Surrogate-model predictions

compound & symmetry & case & functional & result \\
\hline
hexagonal La2O3 & - & nearest-neighbor pair of a Be atom at an interstitial site and substitutional N on the O sublattice & ML-HSE06 & association energy for N_O(+5) + Be_i(+2) → N_O–Be_i(+7) -0.97 eV \\
rhombohedral LaAlO3 & - & substitutional Fe on the La site next to Y on the Al sublattice & ML-estimated HSE06 & fixed-charge binding energy (q = -3) 0.49 eV \\
wurtzite ZnO & - & Nb replacing a Zn atom beside Al at a Zn site & ML-estimated HSE06 & binding energy, neutral complex from neutral partners -0.5 eV \\
antiferrodistortive SrTiO3 & - & 1NN complex of the O monovacancy with the Ta_Sr substitutional defect & surrogate HSE06 & pair binding energy (Ta_Sr(+2) + v_O(+2) → Ta_Sr–v_O(+4)) -0.01 eV \\
alpha-quartz GeO2 & P3121 & substitutional F on the O site next to the Te-on-O substitution & ML-estimated HSE06 & complex binding energy, F_O(-1) + Te_O(0) → F_O–Te_O(-1) 1.14 eV \\
β-Ga2O3 & C2/m & nearest-neighbor pair of a Li_Ga substitution and indium in place of one gallium atom & estimated HSE06 & binding energy (positive if they attract) (In_Ga(0) + Li_Ga(-1) → In_Ga–Li_Ga(-1)) 0.06 eV \\
anatase TiO2 & I41/amd & nearest-neighbor pair of a lithium interstitial and iodine on the oxygen site & ML-estimated HSE06 & binding energy (positive if they attract) (I_O(+1) + Li_i(+1) → I_O–Li_i(+2)) -0.03 eV \\
sapphire (Al2O3) & - & Mg on Al's site next to interstitial Na & ML-estimated HSE06 & binding energy of the neutral pair 7.92 eV \\
wurtzite AlN & P63mc & 1NN complex of Ta substituting for Al with substitutional B on the Al site & ML-predicted HSE06 & fixed-charge binding energy for B_Al(0) + Ta_Al(-1) → B_Al–Ta_Al(-1) 0.73 eV \\
Si-I & - & interstitial Fe paired with an extra, interstitial Mn atom & estimated HSE06 & binding energy (positive if they attract) (between neutral defects) 0.57 eV \\
diamond & - & W_C-Cu_i complex & ML-predicted HSE06 & energy gain upon W_C(+2) + Cu_i(+1) → W_C–Cu_i(+3) -1.3 eV \\
rutile SnO2 & P42/mnm & substitutional carbon on the tin sublattice next to a V_Sn vacancy & ML-HSE06 & binding energy (positive if they attract) (Fermi level at the conduction band's bottom) 1.33 eV \\
zinc-blende GaP & F-43m & V_Ga defect paired with the Ga vacancy at nearest-neighbour distance & estimated HSE06 & binding energy of the complex formed via v_Ga(-2) + v_Ga(-1) → v_Ga–v_Ga(-3) 0.28 eV \\
α-quartz SiO2 & - & one Na atom in an interstitial position in the first coordination shell of an extra Li atom between lattice sites & ML-HSE06 & complex binding energy for total charge +2 -1.1 eV \\
zinc-blende GaAs & - & Ca_Ga substitutional defect adjacent to one Ga atom in an interstitial position & estimated HSE06 & Fermi-level-dependent binding energy at the conduction band's bottom 0.58 eV \\
polar orthorhombic HfO2 & - & first-neighbour pair formed by the Cr interstitial and interstitial Cr & ML-HSE06 & binding energy (positive if they attract) (Cr_i(-1) + Cr_i(-1) → Cr_i–Cr_i(-2)) 0.68 eV \\
cubic Y2O3 & - & 1NN complex of Nb occupying one Y site with a vacancy left by a missing O atom & ML-HSE06 & defect-pair binding energy for Nb_Y(0) + v_O(0) → Nb_Y–v_O(0) 0.49 eV \\
4H-SiC & - & nearest-neighbor pair of a H atom at an interstitial site and Sc on the C site & estimated HSE06 & pair binding energy for a Fermi level at the valence band's top 0.46 eV \\
hafnon, HfSiO4 & - & Mo occupying one Hf site immediately neighbouring B substituting for Si & ML-estimated HSE06 & charge-conserving binding energy for B_Si(-1) + Mo_Hf(-2) → B_Si–Mo_Hf(-3) -0.51 eV \\
germanium & - & P on the Ge sublattice adjacent to the Cr_i defect & estimated HSE06 & binding energy, neutral complex from neutral partners 0.27 eV \\
monoclinic ZrO2 & - & Ca on Zr's site next to K on Zr's site & ML-HSE06 & binding energy of the -5 complex -0.84 eV \\
zinc-blende ZnS & - & 1NN complex of Zr substituting for Zn with the C-on-Zn substitution & surrogate HSE06 & energy gain upon C_Zn(0) + Zr_Zn(0) → C_Zn–Zr_Zn(0) 1.26 eV \\
wurtzite GaN & - & Cd_Ga-La_Ga complex & surrogate HSE06 & energy released by the reaction Cd_Ga(0) + La_Ga(0) → Cd_Ga–La_Ga(0) 0.33 eV \\
hexagonal BN & - & single Na interstitial immediately neighbouring B on the N sublattice & ML-estimated HSE06 & complex binding energy, B_N(-2) + Na_i(+1) → B_N–Na_i(-1) 3.21 eV \\
fluorite CeO2 & - & V_O-N_i pair & ML-predicted HSE06 & binding energy (positive if they attract) (between neutral defects) 2.07 eV \\
bixbyite In2O3 & - & Sr-on-In substitution and C on the O sublattice on neighbouring sites & estimated HSE06 & energy gain upon C_O(+4) + Sr_In(-1) → C_O–Sr_In(+3) 1.72 eV \\
Hf0.5Zr0.5O2 in hafnia's polar orthorhombic form, with Hf and Zr in alternate (001) planes & - & Re_Hf-W_Hf complex & surrogate HSE06 & equilibrium binding energy at mid-gap 0.03 eV \\
ZrSiO4 & I41/amd & Ga occupying one Zr site and the Ga-on-Zr substitution side by side & estimated HSE06 & fixed-charge binding energy for Ga_Zr(-1) + Ga_Zr(0) → Ga_Zr–Ga_Zr(-1) 0.38 eV \\
zinc-blende AlAs & - & 1NN complex of N substituting for As with a single Cr interstitial & estimated HSE06 & charge-neutral pair binding energy 0.45 eV \\
2H-MoS2 & P63/mmc & Co_i interstitial beside a vacant Mo site & ML-HSE06 & binding energy (positive if they attract) (v_Mo(-1) + Co_i(+1) → v_Mo–Co_i(0)) 1.2 eV \\
beta-Si3N4 & - & complex of a single O interstitial and Lu occupying one Si site at nearest-neighbour separation & estimated HSE06 & binding energy associated with Lu_Si(-1) + O_i(-1) → Lu_Si–O_i(-2) 0.2 eV \\
wurtzite BeO & P63mc & complex of a Fe atom occupying a Be site and a Cr interstitial & ML-predicted HSE06 & binding energy (positive if they attract) (Fermi level at the valence band's top) -2.56 eV \\